Predictions of a model fitted to DFT for known or invented materials (not first-principles results)

Crystal  Symmetry  Case  Functional  Remark  Result
monoclinic AuLaO2  C2/m, no. 12  -  ML-HSE06  -  predicted band gap 3.34 eV
monoclinic Bi2GaInO6  P2_1/c, no. 14  -  ML-r2SCAN  -  electron effective mass 0.88 electron masses
tetragonal HfLaP5  I-42d, no. 122  -  ML-r2SCAN  -  plasma frequency 3.07 eV
InAs(100)–HfZn2 interface  -  -  ML-r2SCAN  -  interface energy 0.27 J/m²
orthorhombic CdMg2Se5Sn9Te7  I222, no. 23  -  ML-r2SCAN and r2SCAN+rVV10  -  electronic permittivity 18.2
monolayer Bi2Te3 on Zn(0001)  -  -  ML-r2SCAN+rVV10  -  unrelaxed work of separation 0.45 J/m²
film of Pt(001) on scheelite-structured SrMoO4(001)  -  -  ML-r2SCAN+rVV10 with HSE06 band edges  -  electron barrier 1.60 eV
amorphous SiO2/HfO2 with an oxide layer of 50% B and 50% Pa  -  -  ML-r2SCAN  a learned potential made the glass; this method failed a lab check; the HfO2 is largely crystalline  threshold shift -0.238 V
triclinic InIrO6Sn2  P1, no. 1  (001) face, from the bulk band edges  ML-HSE06  -  ionization energy 5.19 eV
orthorhombic AsBa5KO2Si  Pmc2_1, no. 26  -  ML-HSE06  -  predicted band gap 0.57 eV
film of Tl(0001) on MnP-structured NiGe(011)  -  -  ML-r2SCAN+rVV10  this method failed a lab check  work of separation 1.27 J/m²
Si0.15B0.6N0.25 glass (ρ = 2.102 g/cm³)  -  -  ML-r2SCAN+rVV10  a learned potential made the glass  formation energy -0.22 eV/atom
As27Sb5Te68 glass  -  -  an ML model of a learned potential  -  density 5.64 g/cm³
film of Co(0001) on BN(110) (zinc blende type)  -  -  ML-r2SCAN+rVV10  this method failed a lab check  work of separation 2.01 J/m²
Na12Pu3PaMn2O12  P21  -  ML-r2SCAN+U  -  formation energy -2.15 eV per atom
tetragonal As4BeGe2Mg  I-4, no. 82  (100) face  ML-RPBE  -  adsorption energy of O by RPBE -0.72 eV